Approximate values from a learned model for known or invented materials (not calculations)

NdBr3 [R-3] was studied in ML-r2SCAN and r2SCAN+rVV10, where its optical anisotropy Δn equals 0.12.

tetragonal HfMoO4 [I41/amd] was studied in ML-HSE06 hybrid DFT, where its optical anisotropy Δn equals 0.01.

tetragonal B2SbN [I-42d] was studied in ML-r2SCAN meta-GGA, where its optical anisotropy Δn equals 0.10.

Within ML-HSE06 hybrid DFT, orthorhombic Mg2SiSe4 [Pnma] is found to have an optical anisotropy Δn of 0.12.

RbHoZnSe3 [Cmcm] was studied in ML-r2SCAN and r2SCAN+rVV10, where its optical anisotropy Δn equals 0.34.

monoclinic Cu2Sr11O13 [C2/m] was studied in ML-HSE06 hybrid DFT, where its optical anisotropy Δn equals 0.06.

Ca3SiNiO6 [R-3c] was studied in ML-HSE06 hybrid DFT, where its optical anisotropy Δn equals 0.06.

Within ML-r2SCANh, of the electrons alone, at long wavelengths, triclinic LaScTe3MoO [P-1] is found to have an optical anisotropy Δn of 0.85.

Within ML-HSE06 hybrid DFT, Ca2TaN3 [C2/c] is found to have an optical anisotropy Δn of 0.22.

orthorhombic Na2Gd4Ge2MoO14 [Fmm2] was studied in ML-HSE06 hybrid DFT, where its optical anisotropy Δn equals 0.02.

Within ML-r2SCAN meta-GGA, orthorhombic RbNa2BO3 [Pmmn] is found to have an optical anisotropy Δn of 0.04.

Within ML-HSE06 hybrid DFT, cubic Ni3CdTi4O12 [Im-3] is found to have an optical anisotropy Δn of 0.00.

Within ML-HSE06 hybrid DFT, trigonal Ca3La8PdO16 [P-3] is found to have an optical anisotropy Δn of 0.04.

Within ML-HSE06, on the structure from r2SCAN+rVV10, of the electrons alone, at long wavelengths, monoclinic Mg2Ga2Se2S3 [C2/m] is found to have an optical anisotropy Δn of 0.11.

Ba2Sb2O2S3 [C2/m] was studied in ML-HSE06 hybrid DFT, where its optical anisotropy Δn equals 0.95.

Within ML-HSE06 hybrid DFT, rhombohedral TlGdSe2 [R-3m] is found to have an optical anisotropy Δn of 0.09.

monoclinic TlHAgO3 [P21/c] was studied in ML-HSE06 hybrid DFT, where its optical anisotropy Δn equals 0.42.

trigonal CsKSnF6 [P312] was studied in ML-r2SCAN meta-GGA, where its optical anisotropy Δn equals 0.01.

SrAl2TiN4 [P3121] was studied in ML-r2SCAN, of the electrons alone, at long wavelengths, where its optical anisotropy Δn equals 0.03.

Within ML-r2SCAN meta-GGA, monoclinic Tl2TiO5 [P21] is found to have an optical anisotropy Δn of 0.15.

Within ML-HSE06 hybrid DFT, Ca3TiZn3S8 [Cm] is found to have an optical anisotropy Δn of 0.19.

trigonal Ac3AgSe6 [P3] was studied in ML-HSE06 hybrid DFT, where its optical anisotropy Δn equals 0.09.

Within ML-HSE06 hybrid DFT, tetragonal C24H20BAs [I-42m] is found to have an optical anisotropy Δn of 0.07.

Within ML-HSE06 hybrid DFT, triclinic CdFeF6 [P-1] is found to have an optical anisotropy Δn of 0.14.

Within ML-HSE06 hybrid DFT, triclinic NaSeO2 [P-1] is found to have an optical anisotropy Δn of 0.38.

monoclinic RbTbGeS4 [P21] was studied in ML-HSE06 hybrid DFT, where its optical anisotropy Δn equals 0.28.

Within ML-r2SCAN, of the electrons alone, at long wavelengths, rhombohedral Ho3Re2Bi7O22 [R-3] is found to have an optical anisotropy Δn of 0.05.

orthorhombic PrV2O6(IO3) [Pbcm] was studied in ML-r2SCAN meta-GGA, where its optical anisotropy Δn equals 0.12.

Within ML-r2SCAN meta-GGA, cubic RbF [Fm-3m] is found to have an optical anisotropy Δn of 0.00.

Li3Mn2FeSb4O12 [P-1] was studied in ML-r2SCAN+U and HSE06, where its optical anisotropy Δn equals 0.10.

Within ML-HSE06 hybrid DFT, triclinic CaCu3NiF14 [P-1] is found to have an optical anisotropy Δn of 0.30.

orthorhombic Li3C2SF18 [Ibca] was studied in ML-HSE06 hybrid DFT, where its optical anisotropy Δn equals 0.02.